# Surrogate-model predictions for materials that may not exist (not calculations)

Rh6AuGa5 (space group Cmmm) | ML-DFT-r2SCAN | estimated band gap with spin-orbit coupling 0.00 eV
Ge12TeS23 (space group R3) | ML-HSE06+D3 | estimated band gap with spin-orbit coupling 2.43 eV